HfSiO4–crystalline WN interface, with 2 O/nm² at the interface by ML-r2SCAN (remark: a learned potential made the glass; this method failed a lab check) → effective work function (EWF) 4.60 eV
Al2O3–Zr3Ni interface, with 4.5 O/nm² at the interface by ML-r2SCAN (remark: a learned potential made the glass; this method failed a lab check) → effective work function (EWF) 3.61 eV
Al2O3–crystalline Mo3Ru interface, with 4.5 O/nm² at the interface by ML-r2SCAN (remark: a learned potential made the glass; this method failed a lab check) → effective work function (EWF) 4.69 eV
HfO2–Nb3La interface by ML-r2SCAN (remark: a learned potential made the glass; this method failed a lab check) → effective work function (EWF) 3.33 eV
ZrO2–Al3Sn interface by ML-r2SCAN (remark: a learned potential made the glass; this method failed a lab check) → effective work function (EWF) 3.67 eV
crystalline HfMoC2 on amorphous ZrO2 with 2 O/nm² between them by ML-r2SCAN (remark: a learned potential made the glass; this method failed a lab check) → effective work function (EWF) 3.66 eV
crystalline W3Al on amorphous ZrO2 by ML-r2SCAN (remark: a learned potential made the glass; this method failed a lab check) → effective work function (EWF) 3.93 eV
HfO2–MnLu interface by ML-r2SCAN (remark: a learned potential made the glass; this method failed a lab check) → effective work function (EWF) 3.33 eV